Estimates for ideal, clean interfaces

| Formula | Theory | Remark | Work of separation W_sep [J/m^2] |
|---|---|---|---|
| LaPb₃(111) on top of GaS(0001) | ML-r2SCAN+rVV10 | this method failed a lab check: work of separation | 0.4 |
| Cu(111) on top of SrPd₅(0001) | ML-r2SCAN+rVV10 | - | 3.4 |
| TaN(10-10) [P-6m2] on top of Ru₂B₃(10-12) | ML-r2SCAN+rVV10 | - | 2.3 |
| Ni₃Si(111) on top of YGe(010) | ML-r2SCAN+rVV10 | - | 3 |